# A fitted model's guesses for real and hypothetical materials (not calculations)

amorphous Ni38Si38Y24 oxynitride with 65% N / ML-r2SCAN (remark: a learned potential made the glass) / zero-frequency dielectric constant 14.5
amorphous As<sub>21</sub>Ge<sub>43</sub>Se<sub>36</sub> / ML-r2SCAN (remark: a learned potential made the glass) / zero-frequency dielectric constant 18.5
amorphous Hf53Si36Ti11 oxide / ML-r2SCAN (remark: a learned potential made the glass) / zero-frequency dielectric constant 11.9
amorphous Sc<sub>0.79</sub>Ga<sub>0.15</sub>Al<sub>0.06</sub>O<sub>1.5</sub> / ML-r2SCAN (remark: a learned potential made the glass) / zero-frequency dielectric constant 18.1
amorphous Ti43Y29Si28 oxide / ML-r2SCAN (remark: a learned potential made the glass) / zero-frequency dielectric constant 16.0
amorphous Si<sub>0.75</sub>P<sub>0.22</sub>B<sub>0.03</sub>O<sub>2.095</sub> / ML-r2SCAN (remark: a learned potential made the glass) / zero-frequency dielectric constant 4.01
amorphous Cu38Ta34Zr20Y8 oxide / ML-r2SCAN (remark: a learned potential made the glass) / zero-frequency dielectric constant 19.3
amorphous C53H36N11 at 1.806 g/cm³ / ML-r2SCAN (remark: a learned potential made the glass) / zero-frequency dielectric constant 5.70
amorphous Hf67La22Ni11 oxide / ML-r2SCAN (remark: a learned potential made the glass) / zero-frequency dielectric constant 20.5
amorphous Y<sub>0.45</sub>Zr<sub>0.32</sub>La<sub>0.23</sub>O<sub>1.66</sub> / ML-r2SCAN (remark: a learned potential made the glass) / zero-frequency dielectric constant 21.9
amorphous Bi60Zr40 oxide / ML-r2SCAN (remark: a learned potential made the glass) / zero-frequency dielectric constant 25.4
amorphous Si57Al43 oxynitride with 44% N / ML-r2SCAN (remark: a learned potential made the glass) / zero-frequency dielectric constant 7.8
amorphous Si<sub>0.85</sub>Zr<sub>0.15</sub>O<sub>x</sub>N<sub>y</sub> (N/(N+O) = 0.66) / ML-r2SCAN (remark: a learned potential made the glass) / zero-frequency dielectric constant 9.3
amorphous Si<sub>0.7</sub>Al<sub>0.3</sub>O<sub>x</sub>N<sub>y</sub> (N/(N+O) = 0.41) / ML-r2SCAN (remark: a learned potential made the glass) / zero-frequency dielectric constant 7.04
amorphous Al<sub>0.84</sub>Y<sub>0.16</sub>O<sub>1.5</sub> / ML-r2SCAN (remark: a learned potential made the glass) / zero-frequency dielectric constant 10.1
amorphous Ti<sub>0.39</sub>Al<sub>0.29</sub>Ta<sub>0.24</sub>Sr<sub>0.08</sub>O<sub>1.895</sub> / ML-r2SCAN (remark: a learned potential made the glass) / zero-frequency dielectric constant 17.6
amorphous Ga<sub>0.51</sub>Al<sub>0.41</sub>Ge<sub>0.08</sub>O<sub>1.54</sub> / ML-r2SCAN (remark: a learned potential made the glass) / zero-frequency dielectric constant 10.0
amorphous Ti79Nb21 oxide / ML-r2SCAN (remark: a learned potential made the glass) / zero-frequency dielectric constant 31.0
amorphous Zr<sub>0.49</sub>Ta<sub>0.38</sub>Nb<sub>0.13</sub>O<sub>2.255</sub> / ML-r2SCAN (remark: a learned potential made the glass) / zero-frequency dielectric constant 21.5
amorphous La<sub>20</sub>Sb<sub>38</sub>Te<sub>42</sub> / ML-r2SCAN (remark: a learned potential made the glass) / zero-frequency dielectric constant 34.4
amorphous Zr<sub>0.76</sub>Lu<sub>0.24</sub>O<sub>1.88</sub> / ML-r2SCAN (remark: a learned potential made the glass) / zero-frequency dielectric constant 21.7
amorphous Zn<sub>0.49</sub>Hf<sub>0.31</sub>In<sub>0.14</sub>Zr<sub>0.06</sub>O<sub>1.44</sub> / ML-r2SCAN (remark: a learned potential made the glass) / zero-frequency dielectric constant 16.9
amorphous P<sub>0.65</sub>Al<sub>0.28</sub>Y<sub>0.07</sub>O<sub>2.15</sub> / ML-r2SCAN (remark: a learned potential made the glass) / zero-frequency dielectric constant 5.08
amorphous Hf<sub>0.57</sub>Al<sub>0.29</sub>Lu<sub>0.14</sub>O<sub>x</sub>N<sub>y</sub> (N/(N+O) = 0.29) / ML-r2SCAN (remark: a learned potential made the glass) / zero-frequency dielectric constant 18.0
amorphous Ge47Bi26Si19Ta8 oxide / ML-r2SCAN (remark: a learned potential made the glass) / zero-frequency dielectric constant 10.5
amorphous Hf<sub>0.49</sub>Al<sub>0.34</sub>Zr<sub>0.17</sub>O<sub>x</sub>N<sub>y</sub> (N/(N+O) = 0.42) / ML-r2SCAN (remark: a learned potential made the glass) / zero-frequency dielectric constant 20.0
amorphous Ta<sub>0.36</sub>La<sub>0.25</sub>W<sub>0.24</sub>Ti<sub>0.15</sub>O<sub>2.295</sub> / ML-r2SCAN (remark: a learned potential made the glass) / zero-frequency dielectric constant 17.6
amorphous Hf<sub>0.65</sub>Si<sub>0.21</sub>Nb<sub>0.14</sub>O<sub>2.07</sub> / ML-r2SCAN (remark: a learned potential made the glass) / zero-frequency dielectric constant 15.0
amorphous Bi<sub>0.48</sub>B<sub>0.33</sub>Zn<sub>0.19</sub>O<sub>1.405</sub> / ML-r2SCAN (remark: a learned potential made the glass) / zero-frequency dielectric constant 18.3
amorphous Ge<sub>11</sub>S<sub>83</sub>Te<sub>6</sub> / ML-r2SCAN (remark: a learned potential made the glass) / zero-frequency dielectric constant 6.01
amorphous Ba<sub>0.48</sub>Zn<sub>0.28</sub>Si<sub>0.24</sub>O<sub>1.24</sub> / ML-r2SCAN (remark: a learned potential made the glass) / zero-frequency dielectric constant 12.9
amorphous Ga54Zn36Sn10 oxide / ML-r2SCAN (remark: a learned potential made the glass) / zero-frequency dielectric constant 12.4